Please note that all values here are machine-learned estimates of the indicated method's results, not actual calculations or measurements. Some random noise has been added.

The estimated HSE functional places the binding energy Eb for neutral defects (isolated defects minus complex) for the zinc–cadmium complex (Zn_Si–Cd_Si) in zinc-blende Si0.5Ge0.5 (ordered alloy) at 0.7 eV.
The estimated HSE complex binding energy for neutral defects (energy released on pairing) for a substitutional Mo atom neighboring a substitutional vanadium atom in diamond-cubic Ge is 1.9 eV.
Note on the defect in Ge made by adding a single Fe interstitial to a single SV defect (remark: all defects neutral): interstitial trapping energy with estimated HSE is about 3.1 eV.
The binding energy (positive means attraction) for neutral defects obtained with estimated HSE for the (O<sub>Si</sub> + Sc<sub>i</sub>) complex in zincblende SiGe (ordered alloy structure) is about 2.6 eV.
For the binding energy (positive if they attract) (between neutral defects) of interstitial chromium paired with interstitial cobalt in diamond-cubic Ge (Fd$\bar{3}$m), estimated HSE yields 1.3 eV.
The estimated HSE functional places the total neutral-cluster binding energy for a dopant-vacancy complex of composition Te2GeV in diamond cubic Si (Fd-3m) at about 6.7 eV.
